{"compound": "B8 K1 Li6 Na1 O16", "space_group": "Pc", "method": "ML-r²SCAN", "electronic part of the relative permittivity (ε_el)": 2.41}
{"compound": "Se4 Sr2 V1", "space_group": "P21/m", "method": "ML-r2SCAN+U+rVV10 and HSE06", "electronic part of the relative permittivity (ε_el)": 5.97}
{"compound": "Cu8 Fe6 O15 Sr2", "space_group": "C2", "method": "ML-HSE06", "electronic part of the relative permittivity (ε_el)": 4.88}
{"compound": "B15AsS16", "space_group": "Cm", "method": "ML-r²SCAN", "ε_∞ (r2SCAN)": 6.56}
{"compound": "SrZn7O8", "space_group": "P3m1", "method": "ML-r²SCAN", "electronic part of the relative permittivity (ε_el)": 4.24}
{"compound": "Al3 Cs1 Sb2 Te2", "space_group": "C2/c", "method": "ML-r2SCAN and r2SCAN+rVV10", "electronic part of the relative permittivity (ε_el)": 7.55}
{"compound": "Ba3 Cr1 N4 Se6 W3", "space_group": "P21/c", "method": "ML-HSE06", "electronic part of the relative permittivity (ε_el)": 7.28}
{"compound": "BaGe(PO4)2", "space_group": "C2/m", "method": "ML-r²SCAN", "electronic part of the relative permittivity (ε_el)": 2.81}
{"compound": "Ac4 Ba9 O18 Y2", "space_group": "P21", "method": "ML-r²SCAN", "electronic part of the relative permittivity (ε_el)": 3.84}
{"compound": "Cd1 Fe1 Ga3 Ge1 O10 Sr1", "space_group": "C2/c", "method": "ML-r2SCAN+U and HSE06", "electronic part of the relative permittivity (ε_el)": 3.58}
{"compound": "Na2 O4 Ti1 Zn1", "space_group": "Pc", "method": "ML-r²SCAN", "electronic part of the relative permittivity (ε_el)": 3.06}
{"compound": "Br6 Cu1 Hg1 K1 Zn1", "space_group": "P2", "method": "ML-r²SCAN", "ε_∞ (r2SCAN)": 3.86}
{"compound": "Ca4In8TeS9", "space_group": "P3", "method": "ML-r²SCAN", "ε_∞ (r2SCAN)": 7.93}
{"compound": "Ag2 Se3 Si1", "space_group": "P21/c", "method": "ML-r²SCAN", "ε_∞ (r2SCAN)": 7.25}
{"compound": "Hf5 O32 Si1 Zr10", "space_group": "P-1", "method": "ML-r²SCAN", "electronic part of the relative permittivity (ε_el)": 4.73}
{"compound": "As3 Li1 Sn2", "space_group": "Cc", "method": "ML-HSE06, on the structure from r2SCANh", "HSE06 electronic dielectric constant": 11.0}
{"compound": "As1 Be2 P3 Sn2", "space_group": "C2", "method": "ML-r²SCAN", "ε_∞ (r2SCAN)": 10.2}
{"compound": "barium sulfite (BaSO3)", "space_group": "P21/m", "method": "ML-r²SCAN", "electronic part of the relative permittivity (ε_el)": 3.04}
{"compound": "Ca2 Co1 O4", "space_group": "Fddd", "method": "ML-r2SCAN and HSE06", "electronic part of the relative permittivity (ε_el)": 4.03}
{"compound": "Ge1 Ta2 Te10", "space_group": "Pbca", "method": "ML-r²SCAN", "ε_∞ (r2SCAN)": 15.1}
{"compound": "Bi1 Ga1 S5 Ti1", "space_group": "P-1", "method": "ML-HSE06", "electronic part of the relative permittivity (ε_el)": 9.2}
{"compound": "Hf1 N4 Zn2 Zr1", "space_group": "Pc", "method": "ML-r²SCAN", "ε_∞ (r2SCAN)": 7.30}
{"compound": "Sc2 Se2 Te1", "space_group": "Immm", "method": "ML-HSE06", "electronic part of the relative permittivity (ε_el)": 8.6}
{"compound": "Cr1 Fe1 O6 Sn2", "space_group": "P-1", "method": "ML-HSE06", "electronic part of the relative permittivity (ε_el)": 4.47}